Estimated by a model fitted to DFT

{"formula": "wurtzite GaN", "sg": "P63mc", "case": "complex of substitutional F on the N site and the C interstitial", "xc": "ML-DFT-HSE06", "E_bind for (F(N)–C(i))^{•} from F(N)^{•} + C(i)^{×} (positive if bound) [eV]": 2.34}
{"formula": "wurtzite AlN", "case": "complex of substitutional Nb on the Al site and substitutional Nb on the Al site", "xc": "ML-DFT-HSE06", "E_bind for (Nb(Al)–Nb(Al))^{•••} from Nb(Al)^{•} + Nb(Al)^{••} (positive if bound) [eV]": -0.69}
{"formula": "monoclinic HfO2", "sg": "P21/c", "case": "As on Hf's site next to La on Hf's site", "xc": "ML-DFT-HSE06", "E_bind for (As(Hf)–La(Hf))^{•} from As(Hf)^{•} + La(Hf)^{×} (positive if bound) [eV]": 0.81}
{"formula": "monoclinic InGaZnO4", "sg": "P2/m", "case": "complex of substitutional Ag on the In site and substitutional Sn on the In site, ordered alloy phase", "xc": "ML-predicted DFT-HSE06", "E_bind for Fermi level at the conduction band minimum (positive if bound) [eV]": 0.76}
{"formula": "monoclinic ZrO2", "sg": "P21/c", "case": "complex of substitutional Ta on the Zr site and substitutional W on the Zr site", "xc": "ML-estimated DFT-HSE06", "E_bind for Fermi level in the middle of the gap (positive if bound) [eV]": -0.18}
{"formula": "tungstenite (WS2)", "sg": "P63/mmc", "case": "complex of antisite W on the S sublattice and the H interstitial", "xc": "estimated DFT-HSE06", "E_bind for Fermi level in the middle of the gap (positive if bound) [eV]": 0.62}
{"formula": "cubic Cu2O", "sg": "Pn-3m", "case": "Nb interstitial migration, cuprite, q=+3", "xc": "ML-DFT-HSE06", "migration barrier [eV]": 1.11}
{"formula": "4H-SiC", "case": "complex of substitutional N on the C site and substitutional Sb on the C site", "xc": "estimated DFT-HSE06", "E_bind for neutral pair from neutral constituents (positive if bound) [eV]": 0.56}
{"formula": "rutile GeO2", "sg": "P42/mnm", "case": "complex of substitutional Si on the O site and substitutional Sn on the Ge site", "xc": "surrogate DFT-HSE06", "E_bind for (Si(O)–Sn(Ge))^{••} from Si(O)^{••} + Sn(Ge)^{×} (positive if bound) [eV]": 0.45}
{"formula": "2H-MoS2", "sg": "P63/mmc", "case": "complex of substitutional Ge on the Mo site and substitutional Se on the S site", "xc": "ML-predicted DFT-HSE06", "remark": "shallow levels aren't counted", "acceptor level (0/-) above E_v [eV]": 0.26}
{"formula": "θ-Al2O3", "sg": "C2/m", "case": "Ag on Al's site next to Ga on Al's site", "xc": "ML-DFT-HSE06", "E_bind for neutral pair from neutral constituents (positive if bound) [eV]": 0.03}
{"formula": "monoclinic Ga2O3", "case": "complex of substitutional La on the Ga site and an O interstitial", "xc": "surrogate DFT-HSE06", "E_bind for Fermi level at the conduction band minimum (positive if bound) [eV]": 0.96}
{"formula": "cubic MgO", "sg": "Fm-3m", "case": "complex of substitutional Se on the O site and an O interstitial", "xc": "ML-predicted DFT-HSE06", "remark": "shallow levels aren't counted", "double donor level (2+/+) above E_v [eV]": 1.32}
{"formula": "cubic GaP", "sg": "F-43m", "case": "F interstitial migration, zinc-blende, q=+1", "xc": "estimated DFT-r2SCAN", "migration barrier [eV]": 1.52}
{"formula": "In2O3", "sg": "Ia-3", "case": "Y migration by the interstitial mechanism, bixbyite, charge +3", "xc": "ML-DFT-r2SCAN", "migration barrier [eV]": 1.7}
{"formula": "wurtzite ZnO", "sg": "P63mc", "case": "complex of substitutional Nb on the Zn site and substitutional Si on the Zn site", "xc": "ML-DFT-HSE06", "E_bind for (Nb(Zn)–Si(Zn))^{•••} from Nb(Zn)^{•} + Si(Zn)^{••} (positive if bound) [eV]": -0.92}